Estimates, from a fitted model

For each compound: ML-estimated band-gap energy [eV]; ML-estimated θ_D [K]; ML-estimated thermal conductivity [W/(m K)]; ML-estimated enthalpy of formation from the elements [eV/atom]
WSe1.35Te0.65 = 1.36, 210, 13.0, -0.45
Ba2TeS4 = 2.14, 215, 0.92, -1.46
Hg(ScSe2)2 = 1.01, 197, 1.34, -1.41
SrNdCuTe3 (Pnma) = 1.32, 185, 1.01, -1.39
RbAl3Sb6O20 = 3.78, 509, 8.1, -2.11
ZnSnAs1.8Sb0.2 = 0.62, 276, 2.76, -0.22
Ag0.05P2Au0.95 = 1.01, 272, 1.93, -0.11
Cd0.6Mg0.4SnAs2 = 0.63, 237, 3.02, -0.24
Ag2Ge2Te5 = 0.48, 149, 0.55, -0.12
YPdSb0.9P0.1 (F-43m, no. 216) = 0.28, 279, 1.97, -1.21
MnBi0.5Eu1.5Se4 = 0.77, 194, 0.96, -1.32
CsErHgTe3 = 1.72, 127, 0.51, -1.09
CrPb0.99Ca0.01O4 = 2.29, 250, 1.68, -1.60
Ba2ZnAg2(SeO)2 = 1.80, 230, 1.23, -1.62
Ba3Tl2(SiSe4)2 = 2.43, 160, 0.54, -1.32
InAg1.75Sb5.75Se8.25S2.75 = 1.12, 176, 0.52, -0.28
Cd3MoN4 = 1.89, 335, 8.6, -0.05
Gd3SbO7 = 4.71, 438, 1.68, -3.24
SnZr0.74Ti0.26Se3 = 0.84, 198, 0.80, -1.02
Gd1.94Nd0.06SO6 = 6.56, 387, 3.06, -3.03
Cd0.91Hg0.09O = 2.28, 312, 3.70, -1.25
LiBr0.73Cl0.27 = 7.55, 282, 1.42, -1.90
K0.69Rb0.31Cl = 8.23, 206, 2.84, -2.26
MnSe0.97S0.03 = 3.03, 208, 3.75, -0.83